{"compound": "Y8Ge3Se4S", "space_group": "R-3m", "method": "ML-r²SCAN", "average elastic wave velocity vm [km/s]": 3.41}
{"compound": "FeSrTeO5", "space_group": "Pca2_1", "method": "ML-r²SCAN shifted to the HSE06 gap", "energy at which direct absorption first reaches 10 per micrometre [eV]": 3.81}
{"compound": "In4MnF12", "space_group": "Im-3m", "method": "ML-r²SCAN", "lowest plasmon energy [eV]": 1.9}
{"compound": "Mo4V2Ni5", "space_group": "C2/m", "method": "ML-r²SCAN", "cohesive energy [eV per atom]": 5.09}